ML estimates for possibly hypothetical materials

| compound | symmetry | system | method | remark | result |
|---|---|---|---|---|---|
| film of Bi2Se3 (0001) on RbH (100), coincidence cell 2 | - | - | ML-r2SCAN+rVV10 with HSE06 band edges | - | valence offset (film less substrate) -0.7 eV |
| Cs2Rb6NaTl3As4Br24 | Pm | - | ML-DFT-HSE06 | - | electronic permittivity 3.8 |
| Ag1 Cs1 Ge1 Ni1 O4(001) surface | P2/m | - | ML-RPBE | - | adsorption energy of H by RPBE 0.6 eV |
| Gd on 4H-SiC(0001) | - | - | ML-r2SCAN with HSE06 band edges | this method failed a lab check; 4f levels left out | electron barrier 1.1 eV |
| F5 H8 N1 O2 Se3 | P21/c | - | ML-r2SCAN+rVV10 | - | mean electron effective mass 2.1 electron masses |
| TeMoO6 | P-1 | - | ML-DFT-r2SCAN | - | static dielectric constant 32 |
| Hf | P63/mmc | dilute Y solute | ML-DFT-r2SCAN | - | heat of solution from its element 0.6 eV |
| indium vanadate-III | - | point defect Cl_O, growth conditions most conducive to defect formation | ML-r2SCAN with HSE06 band edges | further charges may be stable | formation energy with Fermi level in mid gap 0.9 eV |